ML-DFT-r2SCAN gives Rb2Ti4O9 (C2/m) an incompressibility of 78 GPa.
ML-r²SCAN+rVV10 predicts that Li3PuTl3AgBr17 (I4_1md) has a predicted band gap Eg of 0.4 eV.
ML-r²SCAN with HSE06's shift predicts that amorphous Al66La17Sr13Nb4 oxide (remark: a learned potential made the glass; this method failed a lab check) has a predicted E_Tauc of 5.2 eV.
ML-DFT-r2SCAN predicts that Ca8ZnSn2 (C2/m) has a plasma frequency of 1.7 eV.
ML-HSE06 + spin-orbit coupling predicts that the AlxGa1−xAs (x = 0.8125)/Si1−xGex (x = 0.75) heterojunction grown on AlAs0.5625P0.4375(110) (remark: this method failed a lab check) has a ΔEv (Al0.8125Ga0.1875As relative to Si0.25Ge0.75) of -0.9 eV.
ML-DFT-r2SCAN gives NaLiZnS2 (P3m1) an incompressibility of 46 GPa.
ML-r²SCANh predicts that Ca3Mn3Sn2Se10 (P-4m2) has a static relative permittivity of 10.
ML-DFT-r2SCAN gives crystalline AlN on amorphous HfO2 (remark: a learned potential made the glass) an unrelaxed W_sep of 2.9 J m⁻².
ML-DFT-PBEsol gives NiCo2Se4 (Fd-3m) an incompressibility of 116 GPa.
ML-HSE06 + spin-orbit coupling predicts that the GaAs1−xPx (x = 0.125)/Al0.8125Ga0.1875As0.1875P0.8125 heterojunction grown on GaP(001) (remark: this method failed a lab check) has a ΔEc (Al0.8125Ga0.1875As0.1875P0.8125 relative to GaAs0.875P0.125) of -0.5 eV.
ML-r²SCAN+rVV10 predicts that the tetragonal Cu2ZnGeSe4(101)/tetragonal CuInS2(101) interface (remark: this method failed a lab check) has a work of separation W_sep of 0.9 J m⁻².
ML-r²SCAN+rVV10 predicts that the (-111) surface of ZnSeBr6F16 (P-1) has a surface energy σ of 0.2 J m⁻².
ML-r²SCAN+rVV10 predicts that a-Mg0.52Si0.48O1.48 (remark: a learned potential made the glass) has an E_form of -3.0 eV per atom.
ML-DFT-r2SCAN predicts that Zr4CuGe (P4/mcc) has an incompressibility of 119 GPa.
ML-DFT-HSE06 gives the magnesium vacancy in CsCuMgS2 (Cmme) (remark: further charges may be stable) an acceptor level (-/0) above Ev of 0.6 eV.
ML-DFT-r2SCAN gives an AgSi electrode on ZrO2 (remark: a learned potential made the glass) an unrelaxed W_sep of 1.3 J m⁻².
ML-DFT-r2SCAN predicts that the (112) surface of Ba2CuGa4Ge3 (P-4m2) has a work function Φ of 3.5 eV.
ML-DFT-HSE06 gives MnRh2Hg (P2_1/m) a predicted band gap Eg of 0.0 eV.
ML-DFT-r2SCAN gives the (12-32) surface of MgAl16Ge3Ir4 (R3) a surface energy σ of 1.3 J m⁻².
ML-DFT-HSE06 gives the oxygen vacancy in Li6In(BO3)3 (P2_1/c) (remark: further charges may be stable) an acceptor level (-/0) above Ev of 5.5 eV.
ML-DFT-r2SCAN predicts that ZrCaMn (Pnma) has a predicted band gap Eg of 0.0 eV.
ML-r²SCAN+rVV10 gives the trigonal SiTe2(0001)/orthorhombic K2S3(110) interface, lattice match 2 (remark: this method failed a lab check) a work of separation W_sep of 0.2 J m⁻².
ML-DFT-r2SCAN gives Ag2SnSiTe4 (Pmn2_1) a high-frequency relative permittivity of 11.
ML-DD-RSH-CAM gives gallium on the aluminum site in ThAlZn3Ga7Te14 (C2/m) (remark: further charges may be stable) a donor level (0/+) above Ev of 0.2 eV.
ML-r²SCAN+rVV10 gives a dilute Ga solute in Sb (R-3m) a solution energy E_sol (elemental solute reference) of 0.2 eV.
ML-r²SCAN+rVV10 gives a dilute Si solute in Bi (R-3m) a solution energy E_sol (elemental solute reference) of 1.2 eV.
ML-r²SCAN+rVV10 with HSE06 band edges predicts that ScN(001) (rock salt structure) covered by Nb(110) has a ΦBn of -0.4 eV.
ML-r²SCAN+rVV10 with HSE06 band edges gives Pt(111) on YF3(111) (β-YF3 structure) a ΦBn of 5.3 eV.
ML-DD-RSH-CAM gives the oxygen vacancy in SrSn(PO4)2 (C2/m) (remark: further charges may be stable) a donor level (0/+) above Ev of 4.3 eV.
ML-r²SCAN with HSE06 band edges gives a nickel-on-lithium substitution in monoclinic Li3BN2 (remark: further charges may be stable) an acceptor level (-/0) above Ev of 3.5 eV.
an ML model of the study of adsorption in HSE06 (starting from r²SCAN's structures) gives the (71-1) surface of YFe3Ge2 (C2/m) a HSE06 adsorption energy of CO of -1.8 eV.
ML-r²SCAN+rVV10 predicts that amorphous Hf34Zr29La23Al14 oxide (remark: a learned potential made the glass) has a mass density ρm of 6.8 g/cm^3.